compound; method; remark; result
Li2AgSb (110) [F-43m] deposited on Li2O (111) [Fm-3m]; ML-r²SCAN+rVV10 with HSE06 band edges; -; VBO (Li2AgSb − Li2O) 3.22 eV
KF (100) [Fm-3m] deposited on CaF2 (110) [Fm-3m], lattice match 2; ML-r²SCAN+rVV10 with HSE06 band edges; -; VBO (KF − CaF2) 0.33 eV
K2HgO2 (001) [I4/mmm] deposited on BaCu2Se2 (100) [Pnma], lattice match 2; ML-r²SCAN+rVV10 with HSE06 band edges; -; VBO (K2HgO2 − BaCu2Se2) -1.80 eV
Pbam Pb3O4(100) on P-3m1 AgYSe2(10-10), fit 2; ML-r²SCAN+rVV10 with HSE06 band edges; -; VBO (Pb3O4 − AgYSe2) -1.23 eV
P42/nmc ZrO2(101) on P-4m2 InGaP2(100) [zincblende (110)], fit 2; ML-r²SCAN+rVV10 with HSE06 band edges; -; VBO (ZrO2 − InGaP2) -3.26 eV
HfO2 (210) [Pca2_1] deposited on GeSb2Te4 (0001) [R-3m]; ML-r²SCAN+rVV10 with HSE06 band edges; -; VBO (HfO2 − GeSb2Te4) -2.70 eV
NiO (100) [Fm-3m] deposited on BeO2H2 (011) [P2_12_12_1]; ML-r²SCAN+rVV10 with HSE06 band edges; -; VBO (NiO − BeO2H2) 2.79 eV
Sr2Ta2O7 (010) [Cmcm] deposited on CaNb2O6 (100) [Pbcn]; ML-r²SCAN+rVV10 with HSE06 band edges; -; VBO (Sr2Ta2O7 − CaNb2O6) -0.58 eV
CuBr (110) [F-43m] deposited on CsHgF3 (110) [Pm-3m]; ML-r²SCAN+rVV10 with HSE06 band edges; -; VBO (CuBr − CsHgF3) 1.28 eV
P4/mmm K2PtCl4(001) on P4/nmm Ba2OTe(001); ML-r²SCAN+rVV10 with HSE06 band edges; -; VBO (K2PtCl4 − Ba2OTe) -1.52 eV
Bi2Te3 (0001) [R-3m] deposited on Si (100) [Fd-3m], lattice match 2; ML-r²SCAN+rVV10 with HSE06 band edges; -; VBO (Bi2Te3 − Si) -0.16 eV
R-3m RbHoO2(0001) on Fd-3m Si(111); ML-r²SCAN+rVV10 with HSE06 band edges; 4f levels left out; VBO (RbHoO2 − Si) -0.29 eV
ZrO2 (110) [Fm-3m] deposited on As2Se3 (010) [P2_1/c]; ML-r²SCAN+rVV10 with HSE06 band edges; -; VBO (ZrO2 − As2Se3) -1.34 eV
Cs2PtC2 (10-10) [P-3m1] deposited on AlGaAs2 (112) [P-4m2] [zincblende (110)]; ML-r²SCAN+rVV10 with HSE06 band edges; -; VBO (Cs2PtC2 − AlGaAs2) 1.58 eV
C2/c Y2MoO6(100) on Fd-3m CoAl2O4(100); ML-r²SCAN+rVV10 with HSE06 band edges; -; VBO (Y2MoO6 − CoAl2O4) -0.51 eV
LaCrO3 (100) [Pnma] deposited on SnO2 (100) [P4_2/mnm]; ML-r²SCAN+rVV10 with HSE06 band edges; -; VBO (LaCrO3 − SnO2) 1.00 eV
Pna21 LiB3O5(100) on Cmc21 K2Se3(100); ML-r²SCAN+rVV10 with HSE06 band edges; -; VBO (LiB3O5 − K2Se3) -3.95 eV
Ima2 Ca2Al2O5(010) on R-3m RbLuS2(10-14); ML-r²SCAN+rVV10 with HSE06 band edges; -; VBO (Ca2Al2O5 − RbLuS2) -1.48 eV
PbS (100) [Fm-3m] deposited on Zr3GeO8 (001) [I-42m]; ML-r²SCAN+rVV10 with HSE06 band edges; -; VBO (PbS − Zr3GeO8) 3.62 eV
Ga2AsP (100) [P-4m2] [zincblende (110)] deposited on AlP (100) [F-43m]; ML-r²SCAN+rVV10 with HSE06 band edges; -; VBO (Ga2AsP − AlP) 0.99 eV
LaAlO3 (10-14) [R-3c] deposited on BiVO4 (010) [C2/c]; ML-r²SCAN+rVV10 with HSE06 band edges; -; VBO (LaAlO3 − BiVO4) -0.07 eV
CaO (100) [Fm-3m] deposited on Cu2ZnSnS4 (100) [I-4]; ML-r²SCAN+rVV10 with HSE06 band edges; -; VBO (CaO − Cu2ZnSnS4) 0.32 eV
CaF2 (110) [Fm-3m] deposited on Nd2O2S (0001) [P-3m1]; ML-r²SCAN+rVV10 with HSE06 band edges; 4f levels left out; VBO (CaF2 − Nd2O2S) -4.11 eV
BaSiO3 (001) [P2_12_12_1] deposited on Ge (111) [Fd-3m], lattice match 3; ML-r²SCAN+rVV10 with HSE06 band edges; -; VBO (BaSiO3 − Ge) -3.99 eV
RuSb2 (010) [Pnnm] deposited on TiS2 (0001) [P-3m1]; ML-r²SCAN+rVV10 with HSE06 band edges; -; VBO (RuSb2 − TiS2) -0.27 eV
P-3m1 MgCl2(0001) on I-42d CuInS2(101); ML-r²SCAN+rVV10 with HSE06 band edges; -; VBO (MgCl2 − CuInS2) -3.12 eV
Ba2BiSbO6 (11-20) [R-3] deposited on CaO2 (001) [I4/mmm]; ML-r²SCAN+rVV10 with HSE06 band edges; -; VBO (Ba2BiSbO6 − CaO2) 0.85 eV
C2/c Bi2Ti4O11(100) on Fm-3m LiBr(110), fit 2; ML-r²SCAN+rVV10 with HSE06 band edges; -; VBO (Bi2Ti4O11 − LiBr) -0.67 eV
Cmcm MgTi2O5(110) on P2/c ScNbO4(010); ML-r²SCAN+rVV10 with HSE06 band edges; -; VBO (MgTi2O5 − ScNbO4) 0.20 eV
Mg2Si (111) [Fm-3m] deposited on As2S3 (001) [C2/m]; ML-r²SCAN+rVV10 with HSE06 band edges; -; VBO (Mg2Si − As2S3) 1.02 eV
P42/mnm MgF2(100) on F-43m AlSb(110); ML-r²SCAN+rVV10 with HSE06 band edges; -; VBO (MgF2 − AlSb) -6.94 eV
CdAs2 (110) [I4_122] deposited on Ge (110) [Fd-3m]; ML-r²SCAN+rVV10 with HSE06 band edges; -; VBO (CdAs2 − Ge) -0.85 eV